Q: What does ML-r2SCAN give for amorphous Fe-B-Nb (22 at.% B and 3 at.% Nb, balance Fe) (remark: a learned potential made the glass)?
A: The density ρ is 7.38 g/cm³.

Q: What does ML-r²SCAN+rVV10 give for amorphous AlYSiON (19.6 at.% Al, 16.2 at.% Y, 5.8 at.% Si, 44.4 at.% O and 14 at.% N) (remark: a learned potential made the glass)?
A: The density ρ is 3.98 g/cm³.

Task: estimate the ML-r²SCAN+rVV10 result for amorphous tellurium aluminum zinc oxide (Al/(Te+Al+Zn) = 0.19, Zn/(Te+Al+Zn) = 0.11) (remark: a learned potential made the glass).
Answer: density ρ 5.15 g/cm³

Q: What does ML-r²SCAN+rVV10 give for amorphous Sb-Te-S-Se (25 at.% Te, 17 at.% S and 6 at.% Se, balance Sb) (remark: a learned potential made the glass)?
A: The density ρ is 5.47 g/cm³.

Task: estimate the ML-r²SCAN+rVV10 result for amorphous tin zinc tantalum oxide (Zn/(Sn+Zn+Ta) = 0.23, Ta/(Sn+Zn+Ta) = 0.19) (remark: a learned potential made the glass).
Answer: density ρ 6.80 g/cm³

Q: What does ML-r2SCAN give for amorphous Cr67Co11Ca12Pb10 (remark: a learned potential made the glass)?
A: The density ρ is 6.29 g/cm³.

Task: estimate the ML-r²SCAN+rVV10 result for amorphous tellurium tungsten bismuth oxide (W/(Te+W+Bi) = 0.24, Bi/(Te+W+Bi) = 0.14) (remark: a learned potential made the glass).
Answer: density ρ 6.29 g/cm³

Task: estimate the ML-r²SCAN+rVV10 result for amorphous Al77Sr23 oxide (remark: a learned potential made the glass).
Answer: density ρ 3.39 g/cm³

Q: What does ML-r²SCAN+rVV10 give for amorphous Sb33S56Te11 (remark: a learned potential made the glass)?
A: The density ρ is 4.25 g/cm³.

Q: What does ML-r²SCAN+rVV10 give for amorphous Si63Zn21Lu16 oxide (remark: a learned potential made the glass)?
A: The density ρ is 3.92 g/cm³.

Task: estimate the ML-r2SCAN result for amorphous Co-Fe-B (27 at.% Fe and 14 at.% B, balance Co) (remark: a learned potential made the glass).
Answer: density ρ 8.17 g/cm³

Task: estimate the ML-r2SCAN result for amorphous Fe76Ta12Hf12 (remark: a learned potential made the glass).
Answer: density ρ 10.42 g/cm³